Estimates from a network trained on simulations for materials that may not exist:

According to ML-r²SCAN, Ga and Ca on each other's sites in Ca2Ga3 [Fdd2] (charge: 0) has a defect formation energy E_form of a closely spaced antisite pair of 2.31 eV. At the ML-r²SCAN level, Ca and Si on each other's sites in CaSiN2 [P21/m] (charge: 0) shows a defect formation energy E_form of a closely spaced antisite pair of 5.53 eV. At the ML-r²SCAN level, C/B site exchange in BeB2C2 [Pm, #6] (charge: 0) shows a defect formation energy E_form of a closely spaced antisite pair of 0.44 eV. According to ML-r²SCAN, Y/Pd site exchange in Y7Pd3 [Im-3m, #229] (charge: 0) has a defect formation energy E_form of a closely spaced antisite pair of 2.21 eV. At the ML-r2SCAN+rVV10 level, As and Se on each other's sites in As2Se3 [C2/m] (charge: 0) shows a defect formation energy E_form of a closely spaced antisite pair of 1.28 eV. According to ML-r²SCAN, Ru/Mg site exchange in RuMg3S6 [R-3, #148] (charge: 0) has a defect formation energy E_form of a closely spaced antisite pair of 1.20 eV. At the ML-r²SCAN level, Ge and Zn on each other's sites in BaZnGeS4 [P63] (charge: 0) shows a defect formation energy E_form of a closely spaced antisite pair of 1.51 eV. At the ML-r²SCAN level, Pd/Nb site exchange in PdNb8 [I4/mmm, #139] (charge: 0) shows a defect formation energy E_form of a closely spaced antisite pair of 0.47 eV. According to ML-r²SCAN, Ce/Ti site exchange in Ce3TiO8 [Immm, #71] (charge: 0) has a defect formation energy E_form of a closely spaced antisite pair of 0.25 eV. According to ML-r²SCAN, Mn and In on each other's sites in MnInIrO6 [P-31c] (charge: 0) has a defect formation energy E_form of a closely spaced antisite pair of 0.80 eV. According to ML-r²SCAN, Co/Rh site exchange in Y2Co3Si2Rh [P-6, #174] (charge: 0) has a defect formation energy E_form of a closely spaced antisite pair of 0.00 eV. At the ML-r²SCAN level, Cr/Ti site exchange in CrTiC2 [P63/mmc, #194] (charge: 0) shows a defect formation energy E_form of a closely spaced antisite pair of 1.46 eV. At the ML-r2SCAN+rVV10 level, Cd/Mg site exchange in ordered Mg0.5Cd0.5SnAs2 [I-4, #82] (charge: 0) shows a defect formation energy E_form of a closely spaced antisite pair of -0.05 eV. At the ML-r²SCAN level, Al/Pt site exchange in AuPt8Al7Sc32Cs16 [R-3m, #166] (charge: 0) shows a defect formation energy E_form of a closely spaced antisite pair of 0.83 eV. At the ML-r²SCAN level, In/W site exchange in WIn2N2 [Pmm2, #25] (charge: 0) shows a defect formation energy E_form of a closely spaced antisite pair of 3.86 eV. According to ML-r²SCAN, Ir and Ta on each other's sites in TaIr3 [Pm-3m] (charge: 0) has a defect formation energy E_form of a closely spaced antisite pair of 4.13 eV.